Machine-learning estimates, not calculations

formula; symmetry; case; method; remark; result
4H-silicon carbide; -; C-site As neighboring Si-site Mo; estimated HSE06; shallow levels aren't counted; (+2/+1) thermodynamic transition level above the valence band edge 1 eV
gallium antimonide-I; -; Ga-site Ca neighboring an interstitial K atom; ML-estimated HSE06; -; binding energy E_b for neutral pair from neutral constituents (> 0 is attractive) 1.13 eV
baddeleyite-type hafnium oxide; -; Hf-site Sn neighboring an interstitial N atom; ML-estimated HSE06; shallow levels aren't counted; (+1/-1) thermodynamic transition level above the valence band edge 2.56 eV
ordered zinc-blende InGaAs2; P-4m2; interstitial H diffusion, singly negative; ML-HSE06; -; migration barrier 0.8 eV
monoclinic zirconia; P2_1/c; Zr-site In neighboring Zr-site Ta; ML-predicted HSE06; shallow levels aren't counted; (+1/0) thermodynamic transition level above the valence band edge 0.4 eV
tetragonal SrTiO3; I4/mcm; C on O's site next to Nb on Ti's site; ML-estimated HSE06; -; binding energy E_b for C_O^+6 + Nb_Ti^+1 → (C_O–Nb_Ti)^+7 (> 0 is attractive) -0.09 eV
rutile germanium dioxide; P4_2/mnm; interstitial Fe diffusion, net charge 0; estimated r2SCAN; -; migration barrier 0.35 eV
ZnO; P63mc; Si migration by the vacancy mechanism, wurtzite, on O's site, paired with a vacancy of O, charge +2; surrogate r2SCAN; -; migration barrier 1.7 eV
wurtzite beryllium oxide; -; Be-site Sr neighboring a Be vacancy defect; surrogate HSE06; -; binding energy E_b for Sr_Be^0 + Vac_Be^-2 → (Sr_Be–Vac_Be)^-2 (> 0 is attractive) 0.97 eV
Cu2O; Pn-3m; Sn migration by the interstitial mechanism, cuprite, charge 0; estimated r2SCAN; -; migration barrier 0.53 eV
tungstenite (tungsten disulfide); P6_3/mmc; W-site Cu neighboring an interstitial O atom; surrogate HSE06; shallow levels aren't counted; (-2/-3) thermodynamic transition level above the valence band edge 1.49 eV
BAs; F-43m; Si migration by the interstitial mechanism, zinc-blende, charge -1; ML-predicted r2SCAN; -; migration barrier 1.25 eV
hexagonal boron nitride; -; B-site Ca neighboring B-site Sr; ML-estimated HSE06; -; binding energy E_b for Ca_B^0 + Sr_B^0 → (Ca_B–Sr_B)^0 (> 0 is attractive) 2.35 eV
2H-molybdenum disulfide; P6_3/mmc; Mo-site Nb neighboring Mo-site Sn; surrogate HSE06; shallow levels aren't counted; (-1/-2) thermodynamic transition level above the valence band edge 0.62 eV
α-quartz silica; -; Si-site Li neighboring Si-site Y; ML-predicted HSE06; shallow levels aren't counted; (-2/-3) thermodynamic transition level above the valence band edge 5.33 eV
c-silicon; -; substitutional Ag impurity neighboring a Si self-interstitial; ML-estimated HSE06; -; binding energy E_b for Ag_Si^0 + Si_i^+1 → (Ag_Si–Si_i)^+1 (> 0 is attractive) 3.14 eV
hafnon (hafnium silicate); -; Hf-site Sc neighboring Hf-site Zn; ML-predicted HSE06; -; binding energy E_b for Fermi energy at the valence band edge (> 0 is attractive) 0.24 eV
alpha-Al2O3; R-3c; F on O's site next to Li on Al's site; ML-predicted HSE06; -; binding energy E_b for neutral pair from neutral constituents (> 0 is attractive) 8.03 eV
HfZrO4; Pc; Ba on Zr's site next to a vacancy of Zr, an ordered alloy; ML-HSE06; -; binding energy E_b for neutral pair from neutral constituents (> 0 is attractive) 2.15 eV
zinc-blende ZnS; F-43m; interstitial Si diffusion, doubly positive; estimated r2SCAN; -; migration barrier 0.87 eV
bixbyite indium oxide; Ia-3; interstitial Ru diffusion, triply positive; ML-predicted HSE06; -; migration barrier 1.73 eV
zinc-blende SiGe; F-43m; interstitial H next to interstitial K, an ordered alloy; surrogate HSE06; -; binding energy E_b for H_i^-1 + K_i^+1 → (H_i–K_i)^0 (> 0 is attractive) 0.7 eV
wurtzite gallium nitride; P6_3mc; Ga-site In neighboring Ga-site Sn; surrogate HSE06; -; binding energy E_b for neutral pair from neutral constituents (> 0 is attractive) -0.02 eV
cubic yttrium oxide; Ia-3; O-site N neighboring O-site Si; ML-predicted HSE06; shallow levels aren't counted; (-1/-3) thermodynamic transition level above the valence band edge 4.36 eV
A-lanthanum oxide; -; O-site S neighboring La-site Zr; estimated HSE06; shallow levels aren't counted; (+1/-1) thermodynamic transition level above the valence band edge 4.72 eV
zinc-blende ZnTe; F-43m; Zn-vacancy-assisted migration of Zn-site Re, doubly negative; estimated HSE06; -; migration barrier 1.55 eV
wurtzite aluminum nitride; P6_3mc; Al-site Mg neighboring Al-site Nb; surrogate HSE06; shallow levels aren't counted; (0/-1) thermodynamic transition level below the conduction band edge 1.19 eV
cubic diamond (carbon); -; substitutional Si impurity neighboring an interstitial Fe atom; estimated HSE06; -; binding energy E_b for Si_C^0 + Fe_i^-1 → (Si_C–Fe_i)^-1 (> 0 is attractive) 0.77 eV
cubic calcium fluoride; -; Ca-site Al neighboring a Ca vacancy defect; ML-predicted HSE06; -; binding energy E_b for neutral pair from neutral constituents (> 0 is attractive) 7.64 eV
rhombohedral yttrium oxyfluoride; R-3m; interstitial Ti diffusion, doubly positive; ML-HSE06; -; migration barrier 1.8 eV
rutile tin dioxide; P4_2/mnm; Sn-vacancy-assisted migration of Sn-site Y, net charge -5; surrogate r2SCAN; -; migration barrier 2.78 eV
zinc-blende gallium arsenide; -; Ga-site P neighboring a Ga vacancy defect; ML-estimated HSE06; -; binding energy E_b for neutral pair from neutral constituents (> 0 is attractive) 2.43 eV